At the ML-r2SCAN level, CaNb2Ir [Ama2] shows a theoretical density of 8.53 g/cc.

According to ML-r2SCAN+rVV10, Rh2SiS5 [P-1, triclinic] has a theoretical density of 4.40 g/cc.

According to ML-r2SCAN, ScZrSn [I4/mmm] has a theoretical density of 5.96 g/cc.

At the ML-r2SCAN level, Ca4Ga2Si [R-3m, rhombohedral] shows a theoretical density of 2.86 g/cc.

At the ML-r2SCAN+rVV10 level, Pt5H13NO7 [P-1, triclinic] shows a theoretical density of 7.29 g/cc.

According to ML-r2SCAN+rVV10, Cs2Dy5CrTe2P2S13 [C2, monoclinic] has a theoretical density of 4.65 g/cc.

According to ML-r2SCAN+rVV10, C13H14BClN4O4 [P-1, triclinic] has a theoretical density of 1.56 g/cc.

According to ML-r2SCAN+U, Co8O2(AsO6)(AsO4)2 [C2/m, monoclinic] has a theoretical density of 5.38 g/cc.